Learned estimates of DFT results for materials that may not exist (not simulated directly).

At the ML-DFT (r2SCAN) level, CaAuLa [Cm, monoclinic] shows a phonon-limited resistivity at 300 K of 95 μΩ cm.
According to ML-DFT (PBEsol), CoPdPt2 [P4/mmm] has a phonon-limited resistivity at 300 K of 5.0 μΩ cm.
At the ML-DFT (r2SCAN) level, Zr3AuS [Cmcm, orthorhombic] shows a phonon-limited resistivity at 300 K of 88 μΩ cm.
At the ML-DFT (r2SCAN) level, La5Lu8Hf35B28W4 [P2_1/m, monoclinic] shows a phonon-limited resistivity at 300 K of 104 μΩ cm.